# Predictions of a model fitted to DFT for materials that may not exist (not simulated directly)

ML-r²SCAN+rVV10 and HSE06 run on C5F4PdCl2O5 (space group P21) finished: static dielectric constant = 3.7
ML-r²SCAN run on Sc3ZnIn (space group Cmcm) finished: formation energy = -0.4 eV/atom
ML-r²SCAN run on CaSrO2 (space group P21/c) finished: formation energy = -3.0 eV/atom
ML-r²SCAN+rVV10 run on ordered Ba0.5Ca0.5PdBr2.5Cl2.5 (space group Immm) finished: hole mass = 0.5 m_e
ML-GGA-PBEsol run on PdCoPtSn (space group F-43m) finished: estimated band gap = 0.0 eV
ML-r²SCAN+rVV10 with HSE06 band edges run on BaF2(111) (fluorite structure)–Zn(0001) interface finished: electron barrier = 3.3 eV
ML-r²SCAN run on MnRu4P3 (space group I4/mmm), (114) slab finished: adsorption energy of OOH by r2SCAN = 3.0 eV
ML-r²SCAN run on Sr3ScInTe15Ru7 (space group P1) finished: bulk modulus = 54 GPa